Update: rubidium barium phosphate (RbBaPO4) ML-estimated modulus of compression is 47.7 GPa.

Update: Mn4Nb0.02Ta1.98O9 ML-estimated modulus of compression is 145 GPa.

Update: P4W ML-estimated modulus of compression is 154 GPa.

Update: Y2InC ML-estimated modulus of compression is 80 GPa.